Q: What does ML-r²SCAN give for NaGaF₄ (Pnma)?
A: The B0 is 57 GPa.

Task: estimate the ML-PBEsol result for Ba₅Rh₂Pd₂Ru₄H₅F (I-4m2).
Answer: B0 82 GPa

Q: What does ML-r²SCAN give for Ca₈Sc₆InGa₁₄Ir₃Ru₃ (P-4m2)?
A: The B0 is 78 GPa.

Q: What does ML-r2SCAN+U give for CrGe₅(AsO₄)₆ (P1)?
A: The B0 is 61 GPa.

Q: What does ML-r²SCAN give for MgHfS₂ (C2/c)?
A: The B0 is 100 GPa.

Q: What does ML-r²SCAN give for Cs₁₂Ti₁₈SiSn₄Ge₃ (F-43m)?
A: The B0 is 25.6 GPa.

Task: estimate the ML-r²SCAN result for Sc₆CoPt₅ (Cmmm).
Answer: B0 142 GPa

Q: What does ML-r2SCAN+rVV10 give for K3Mg9BiSb6 (P21)?
A: The B0 is 30.5 GPa.

Task: estimate the ML-r²SCAN result for CaNb₂TiO₆ (P2₁2₁2₁).
Answer: B0 171 GPa

Q: What does ML-r2SCAN+rVV10 give for MgNbNi₂Bi₃P (Pmm2)?
A: The B0 is 80 GPa.

Q: What does ML-r²SCAN give for Ti₇As₄ (C2/m)?
A: The B0 is 138 GPa.

Task: estimate the ML-r²SCAN result for Sr2AlFeRuO10 (P1).
Answer: B0 94 GPa